Learned estimates of DFT results (not first-principles results).

| Crystal | Space group | System | Theory | Remark | E_form (EF at midgap) [eV] |
|---|---|---|---|---|---|
| LiIn2AgSe4 | I-42m | Ag vacancy, in the growth that favours it most | ML-r²SCAN with HSE06 band edges | further charges may be stable | 0.53 |
| Al6Cd2Te10S | Pban, #50 | point defect S_Te, defect formation energy minimized over growth conditions | ML-r²SCAN+rVV10 with HSE06 band edges | further charges may be stable | 0.14 |
| Ba4Sr2MgMn2Sb6 | P3221, #154 | point defect V_Sr, defect formation energy minimized over growth conditions | ML-r²SCAN+rVV10 with HSE06 band edges | further charges may be stable | 1.42 |
| AgInSeS | Cc, #9 | point defect Sr_Ag, defect formation energy minimized over growth conditions | ML-r²SCAN+rVV10 with HSE06 band edges | further charges may be stable | 1.12 |